Learned estimates of DFT results for materials that may not exist (not simulated directly).

crystal & symmetry & method & remark & result \\
\hline
interface between La₂Sn₅ and Si(001), with segregated Sb & - & ML-r²SCAN with HSE06 band edges & this method failed a lab check & electron barrier 0.27 eV \\
orthorhombic Ga(001)/cubic CaF₂(110) interface & - & ML-r²SCAN+rVV10 with HSE06 band edges & this method failed a lab check & electron barrier 3.28 eV \\
orthorhombic Sr₅(AsO₄)₃Cl & Pmc2₁, orthorhombic & ML-r2SCAN meta-GGA & - & mean electron effective mass 0.48 m_e \\
orthorhombic rubidium tantalum selenide Rb₃TaSe₄ & Pnma, orthorhombic & ML-r²SCAN+rVV10 & - & mean electron effective mass 2.07 m_e \\